A fitted model's guesses for possibly hypothetical materials.

Compound	Symmetry	Case	Functional	Remark	Result
CsSm<sub>2</sub>TlSi<sub>2</sub>O<sub>8</sub>	P2<sub>1</sub>2<sub>1</sub>2<sub>1</sub>	oxygen monovacancy (V<sub>O</sub>), at the chemical potential limit most favorable to the defect	ML-r²SCAN+rVV10 with HSE06 band edges	further charges may be stable	formation energy (E<sub>F</sub> = E<sub>g</sub>/2) 2.5 eV
MgAs<sub>2</sub>	I4<sub>1</sub>22	erbium at the arsenic position (Er<sub>As</sub>), at the chemical potential limit most favorable to the defect	ML-r²SCAN with HSE06 band edges	further charges may be stable	formation energy (E<sub>F</sub> = E<sub>g</sub>/2) 3.3 eV
LiHgP	P4/nmm	phosphorus monovacancy (V<sub>P</sub>), at the chemical potential limit most favorable to the defect	ML-r²SCAN with HSE06 band edges	further charges may be stable	formation energy (E<sub>F</sub> = E<sub>g</sub>/2) 1.0 eV
CaSr<sub>4</sub>Au<sub>2</sub>O<sub>8</sub>	I4/mmm	calcium antisite on the gold site (Ca<sub>Au</sub>), at the chemical potential limit most favorable to the defect	ML-r²SCAN with HSE06 band edges	further charges may be stable	formation energy (E<sub>F</sub> = E<sub>g</sub>/2) 2.8 eV
SrMgAsF	P2/m	strontium monovacancy (V<sub>Sr</sub>), at the chemical potential limit most favorable to the defect	ML-r²SCAN with HSE06 band edges	further charges may be stable	formation energy (E<sub>F</sub> = E<sub>g</sub>/2) 2.0 eV
V<sub>2</sub>O<sub>3</sub>(SeO<sub>3</sub>)<sub>2</sub>	P2<sub>1</sub>/c	tungsten at the vanadium position (W<sub>V</sub>), at the chemical potential limit most favorable to the defect	ML-r²SCAN+rVV10 with HSE06 band edges	further charges may be stable	formation energy (E<sub>F</sub> = E<sub>g</sub>/2) -0.3 eV
SrGa<sub>2</sub>O<sub>4</sub>	P4<sub>1</sub>22	zirconium at the strontium position (Zr<sub>Sr</sub>), at the chemical potential limit most favorable to the defect	ML-r²SCAN with HSE06 band edges	further charges may be stable	formation energy (E<sub>F</sub> = E<sub>g</sub>/2) 0.0 eV
CuMg<sub>2</sub>InS<sub>4</sub>	I-42m	interstitial carbon atom (C<sub>i</sub>), at the chemical potential limit most favorable to the defect	ML-r²SCAN with HSE06 band edges	further charges may be stable	formation energy (E<sub>F</sub> = E<sub>g</sub>/2) 4.6 eV
Sr<sub>4</sub>Ca<sub>2</sub>Ge<sub>3</sub>	Pnma	potassium at the strontium position (K<sub>Sr</sub>), at the chemical potential limit most favorable to the defect	ML-r²SCAN with HSE06 band edges	further charges may be stable	formation energy (E<sub>F</sub> = E<sub>g</sub>/2) 0.4 eV
ordered Mg<sub>0.75</sub>Hg<sub>0.25</sub>S	P-43m	fluorine at the sulfur position (F<sub>S</sub>)	an ML model of the study of a defect (r²SCAN, against HSE06's band edges)	further charges may be stable	E<sub>form</sub> (mid-gap Fermi level, growth conditions favoring the defect) 1.2 eV
SrCa2Se3	P-3m1	Ca vacancy, in the growth that favours it most	ML-r²SCAN+rVV10 with HSE06 band edges	further charges may be stable	formation energy (E<sub>F</sub> = E<sub>g</sub>/2) 0.9 eV
Ba2GeO2S2	P21/m	N on O's site, in the growth that favours it most	ML-r²SCAN with HSE06 band edges	further charges may be stable	formation energy (E<sub>F</sub> = E<sub>g</sub>/2) 2.7 eV
Sr<sub>2</sub>Mn<sub>2</sub>O<sub>4</sub>Se	Pnma	selenium antisite on the strontium site (Se<sub>Sr</sub>), at the chemical potential limit most favorable to the defect	ML-r²SCAN with HSE06 band edges	further charges may be stable	formation energy (E<sub>F</sub> = E<sub>g</sub>/2) 2.6 eV
Cs2SrTe2	Ama2	Gd on Cs's site, in the growth that favours it most	ML-r²SCAN with HSE06 band edges	further charges may be stable	formation energy (E<sub>F</sub> = E<sub>g</sub>/2) 0.5 eV
Sr2PdSe	I41/amd	Ce on Pd's site	an ML model of the study of a defect (r²SCAN, against HSE06's band edges, with one trapped carrier's self-interaction removed)	further charges may be stable	E<sub>form</sub> (mid-gap Fermi level, growth conditions favoring the defect) 1.8 eV
AgMg<sub>2</sub>InSe<sub>4</sub>	Cm	lithium at the magnesium position (Li<sub>Mg</sub>), at the chemical potential limit most favorable to the defect	ML-r²SCAN+rVV10 with HSE06 band edges	further charges may be stable	formation energy (E<sub>F</sub> = E<sub>g</sub>/2) 0.2 eV
ordered ZnTe<sub>0.5</sub>Se<sub>0.5</sub>	I-42d	tellurium monovacancy (V<sub>Te</sub>), at the chemical potential limit most favorable to the defect	ML-r²SCAN+rVV10 with HSE06 band edges	further charges may be stable	formation energy (E<sub>F</sub> = E<sub>g</sub>/2) 2.4 eV
Al2GeTe	I-42d	Pt on Al's site	an ML model of the study of a defect (r²SCAN+rVV10, against HSE06's band edges)	further charges may be stable	E<sub>form</sub> (mid-gap Fermi level, growth conditions favoring the defect) 3.4 eV
kesterite-type Cu<sub>2</sub>ZnGeTe<sub>4</sub>	-	lithium at the zinc position (Li<sub>Zn</sub>), at the chemical potential limit most favorable to the defect	ML-r²SCAN+rVV10 with HSE06 band edges	further charges may be stable	formation energy (E<sub>F</sub> = E<sub>g</sub>/2) 0.1 eV
CuBS<sub>2</sub>	I-42d	silicon at the boron position (Si<sub>B</sub>)	an ML model of the study of a defect (r²SCAN+rVV10, against HSE06's band edges)	further charges may be stable	E<sub>form</sub> (mid-gap Fermi level, growth conditions favoring the defect) 1.5 eV
Ba<sub>8</sub>Al<sub>10</sub>O<sub>5</sub>(BO<sub>3</sub>)<sub>12</sub>	P-1	nitrogen at the oxygen position (N<sub>O</sub>), at the chemical potential limit most favorable to the defect	ML-r²SCAN with HSE06 band edges	further charges may be stable	formation energy (E<sub>F</sub> = E<sub>g</sub>/2) 2.2 eV
CaHgSn2As4	I-4	Ca vacancy, in the growth that favours it most	ML-r²SCAN+rVV10 with HSE06 band edges	further charges may be stable	formation energy (E<sub>F</sub> = E<sub>g</sub>/2) 1.3 eV
CsSbS<sub>2</sub>	P-1	cesium self-interstitial (Cs<sub>i</sub>), at the chemical potential limit most favorable to the defect	ML-r²SCAN+rVV10 with HSE06 band edges	further charges may be stable	formation energy (E<sub>F</sub> = E<sub>g</sub>/2) 2.0 eV
ordered SiSe<sub>0.5</sub>S<sub>1.5</sub>	Cm	fluorine at the selenium position (F<sub>Se</sub>), at the chemical potential limit most favorable to the defect	ML-r²SCAN+rVV10 with HSE06 band edges	further charges may be stable	formation energy (E<sub>F</sub> = E<sub>g</sub>/2) 1.8 eV
InAsS<sub>4</sub>	I-4	fluorine at the sulfur position (F<sub>S</sub>), at the chemical potential limit most favorable to the defect	ML-r²SCAN with HSE06 band edges	further charges may be stable	formation energy (E<sub>F</sub> = E<sub>g</sub>/2) 1.1 eV
HgZnTe2	I-42d	Hg on Te's site, in the growth that favours it most	ML-r²SCAN+rVV10 with HSE06 band edges	further charges may be stable	formation energy (E<sub>F</sub> = E<sub>g</sub>/2) 1.6 eV
Cu<sub>3</sub>POSe<sub>3</sub>	Cm	bromine at the selenium position (Br<sub>Se</sub>), at the chemical potential limit most favorable to the defect	ML-r²SCAN with HSE06 band edges	further charges may be stable	formation energy (E<sub>F</sub> = E<sub>g</sub>/2) 1.2 eV
CdSe	F-43m	Li on Cd's site, in the growth that favours it most	ML-r²SCAN+rVV10 with HSE06 band edges	further charges may be stable	formation energy (E<sub>F</sub> = E<sub>g</sub>/2) 0.4 eV
GaAl<sub>2</sub>P<sub>3</sub>	Cc	silicon at the aluminum position (Si<sub>Al</sub>)	an ML model of the study of a defect (r²SCAN, against HSE06's band edges)	further charges may be stable	E<sub>form</sub> (mid-gap Fermi level, growth conditions favoring the defect) 0.0 eV
Sc<sub>2</sub>Se<sub>3</sub>	Fddd	selenium self-interstitial (Se<sub>i</sub>), at the chemical potential limit most favorable to the defect	ML-r²SCAN+rVV10 with HSE06 band edges	further charges may be stable	formation energy (E<sub>F</sub> = E<sub>g</sub>/2) 1.7 eV
ordered Cd<sub>0.75</sub>Zn<sub>0.25</sub>Te	I-42m	interstitial aluminum atom (Al<sub>i</sub>)	an ML model of the study of a defect (r²SCAN, against HSE06's band edges)	further charges may be stable	E<sub>form</sub> (mid-gap Fermi level, growth conditions favoring the defect) 1.8 eV
Sr3Ca2Si2N6	C2/c	Sr vacancy, in the growth that favours it most	ML-r²SCAN with HSE06 band edges	further charges may be stable	formation energy (E<sub>F</sub> = E<sub>g</sub>/2) 2.1 eV